Rough figures, taken from calculations and perturbed at random.

If you need the electron barrier from AlInN2 into Bi2O2Se for AlInN2(110) (Pmc2_1) [wurtzite (10-10)] with a Bi2O2Se(112) (I4/mmm) overlayer, approximate r2SCAN+rVV10 with HSE06 band edges gives about -1.64 eV.
At the approximate r2SCAN+rVV10 with HSE06 band edges level, the electron barrier from LaSeF into SrS2 for LaSeF(10-12) (P6_3/mmc) with a SrS2(112) (I4/mcm) overlayer is about 1.5 eV.
Checked the approximate r2SCAN+rVV10 with HSE06 band edges electron barrier from PaOBr3 into CaS for PaOBr3(10-1) (C2/m) with a CaS(100) (Fm-3m) overlayer and got 2.40 eV.
The approximate r2SCAN+rVV10 with HSE06 band edges electron barrier from ZrSiO4 into KBr for ZrSiO4(110) (I4_1/amd) with a KBr(100) (Fm-3m) overlayer is 0.7 eV.
Entry for Pmn21 Cu3PSe4(110) on P42/mnm MnF2(100): approximate r2SCAN+rVV10 with HSE06 band edges electron barrier from MnF2 into Cu3PSe4 = -1.7 eV.
Approximate r2SCAN+rVV10 with HSE06 band edges electron barrier from LaSeF into PrOI for P4/nmm PrOI(001) on P63/mmc LaSeF(10-10) (remark: 4f levels left out): 0.85 eV.
The electron barrier from BaF2 into As2Se3 that approximate r2SCAN+rVV10 with HSE06 band edges assigns to BaF2(110) (Fm-3m) with an As2Se3(010) (P2_1/c) overlayer is about -3.20 eV.
As for SrO2(001) (I4/mmm) with a SrMoO4(001) (I4_1/a) overlayer, the electron barrier from SrO2 into SrMoO4 with approximate r2SCAN+rVV10 with HSE06 band edges comes out at -1.47 eV.
The table lists the approximate r2SCAN+rVV10 with HSE06 band edges electron barrier from Si3Ge into Al4CO4 for Si3Ge(210) (P-4m2) [diamond structure (310)] with an Al4CO4(010) (Cmc2_1) overlayer as about 0.48 eV.
[approximate r2SCAN+rVV10 with HSE06 band edges] The electron barrier from Bi2O2Te into CdCl2 for Bi2O2Te(101) (I4/mmm) with a CdCl2(0001) (R-3m) overlayer is 0.1 eV.
Method: approximate r2SCAN+rVV10 with HSE06 band edges; property: electron barrier from C into AgInTe2; structure: C(100) (Fd-3m) with an AgInTe2(110) (I-42d) overlayer; value: about -3.8 eV.
Based on approximate r2SCAN+rVV10 with HSE06 band edges, the electron barrier from RbTbSe2 into AlInP2 for RbTbSe2(10-11) (R-3m) with an AlInP2(112) (P-4m2) [zincblende (110)] overlayer (remark: 4f levels left out) is estimated at about 0.0 eV.
Using approximate r2SCAN+rVV10 with HSE06 band edges, we find that the electron barrier from ZnS into PbTe for Fm-3m PbTe(111) on P63mc ZnS(0001)A [4H polytype] is about -1.1 eV.
The electron barrier from Te into GeS obtained with approximate r2SCAN+rVV10 with HSE06 band edges for Te(10-10) (P3_121) with a GeS(100) (Pnma) overlayer is 0.3 eV.
For Cu2CdSiTe4(001) (I-42m) with a TaRuSb(100) (F-43m) overlayer, the electron barrier from Cu2CdSiTe4 into TaRuSb expected from approximate r2SCAN+rVV10 with HSE06 band edges is 0.44 eV.
The table lists the approximate r2SCAN+rVV10 with HSE06 band edges electron barrier from Pb2ZrTiO6 into SnSe for Pb2ZrTiO6(110) (I4mm) [perovskite (100)] with a SnSe(010) (Cmcm) overlayer as -0.8 eV.
Modelling SrN6(113) (Fddd) with a C(111) (Fd-3m) overlayer with approximate r2SCAN+rVV10 with HSE06 band edges, one finds that the electron barrier from SrN6 into C is about 1.20 eV.
